Output of a DFT surrogate for known or invented materials (not simulated directly):

- RbSe2Y (R-3m, No. 166), V_Rb, in the growth that favours it most: ML-r2SCAN+rVV10 with HSE06 band edges (remark: further charges may be stable) formation energy with the Fermi level at midgap -0.15 eV
- Cu3In2O16P4 (P2_1/c, No. 14), V_In, in the growth that favours it most: ML-r2SCAN with HSE06 band edges (remark: further charges may be stable) formation energy with the Fermi level at midgap 3.69 eV
- EuSc2Se4 (Pnma), Eu on Se's site, in the growth that favours it most: ML-r2SCAN+rVV10 with HSE06 band edges (remark: further charges may be stable) formation energy with the Fermi level at midgap 2.78 eV
- AlNO2Zn2 (Cmc2_1, No. 36), Na_Al: an ML model of the study of a defect (r2SCAN, against HSE06's band edges, with one trapped carrier's self-interaction removed) (remark: further charges may be stable) mid-gap defect formation energy in the most favourable chemical-potential limit 4.67 eV